Estimates, from a fitted model

# ML-estimated lattice contribution to the thermal conductivity [W/(m K)]; ML-estimated energy of formation [eV atom⁻¹]; ML-estimated hardness [gigapascals]; ML-estimated mean atomic volume [Å³/atom]; ML-estimated bulk modulus [GPa]
Yb0.94Fe3.96Ni0.04Sb12.07 [Im-3] is 1.2, -0.19, 4.3, 22.2, 90
Mn5AlBi2 is 2.9, -0.07, 3.0, 18.30, 55
Sr2ZnGe2S7 is 1.5, -1.3, 2.9, 24.1, 47
NbPtSn is 3.3, -0.49, 5.1, 18.81, 160
DyFe0.0156Co0.7644Sb2.08 is 2.2, -0.69, 3.6, 22.4, 90
PdSb2Sn is 2.1, -0.36, 2.8, 24.1, 71
CaLiAs is 3.3, -1.2, 4.0, 20.7, 46
Ba5In2Sb6 is 0.72, -1.0, 2.1, 36.9, 33